Estimates for ideal, clean interfaces

compound  functional  remark  work of interfacial separation [J/m2]
ZnF$_{2}$(110)/KHgF$_{3}$(110) interface  ML-estimated r2SCAN+rVV10  -  0.99
YGe(010)/AgInTe$_{2}$(001) interface  ML-estimated r2SCAN+rVV10  this method failed a lab check: work of separation  1.31
film of Hf3AlN(010) [Cmcm] on LaCrO3(001) [Pnma]  ML-estimated r2SCAN+rVV10  this method failed a lab check: work of separation  3.32
PtTe$_{2}$(0001)/PtSi(011) interface  ML-estimated r2SCAN+rVV10  -  1.01